Estimates, from a fitted model

Columns: ML-estimated bulk modulus [GPa]; ML-estimated enthalpy of formation [eV/atom]; ML-estimated indentation hardness [GPa]
FeCaSeS, 53 -1.4 1.99
Y$_{0.992}$La$_{0.008}$As$_{0.99}$P$_{0.01}$O$_{4}$, 142 -2.7 6.2
europium oxyfluoride, 132 -3.8 6.5
Eu$_{2}$CF$_{2}$, 61 -2.5 4.31
Ca$_{0.91}$Sr$_{0.09}$CS$_{3}$, 36.3 -1.0 1.54
Mn2.43Fe0.47Sr0.0072Ca0.1128Al1.98Si3O12, 178 -2.9 13.8
CdMg$_{3}$Se$_{4}$, 52 -1.3 1.36
Sr10P6H2O26, 80 -3.1 4.20
Na$_{0.6}$Ca$_{0.46}$Mg$_{0.4}$Ti$_{0.54}$Si$_{2}$O$_{6}$, 107 -3.1 9.2
PO2, 25.5 -2.2 5.2
Al2Au0.42Pt0.58, 133 -0.67 5.2
Na$_{1.75}$K$_{0.25}$MgC$_{2}$O$_{6}$, 65 -2.1 2.84
Pb$_{3}$Ta$_{2}$MgO$_{9}$, 111 -2.4 6.1
YTe$_{3}$H$_{3}$O$_{6}$, 43.5 -1.4 3.39
NiK, 15.6 0.16 0.93
WBi$_{2}$CoO$_{7}$, 97 -1.7 4.86